Learned estimates of DFT results for possibly hypothetical materials (not calculations):

Within ML-r2SCAN+U, Co4Ba2O7Cl in No. 2 is found to have a largest atomic moment of 2.60 μB.
CrBiCaTeO6 in No. 7 was studied in ML-r2SCAN+U, where its largest atomic moment equals 2.46 μB.